Output of a DFT surrogate for real and hypothetical materials

monoclinic silver(I) thiocyanate (C2/c); ML-r2SCAN; estimated VBM–CBM gap 2.77 eV
Sc10Cu3Ni2 (Cm); ML-r2SCAN; estimated VBM–CBM gap 0.00 eV
rhombohedral Li₃ZnGe₃Rh₂Se₇ (R-3m); ML-r2SCAN; estimated VBM–CBM gap 0.00 eV
trigonal HgP₂ (P-3m1); ML-r2SCAN+rVV10; estimated VBM–CBM gap 0.13 eV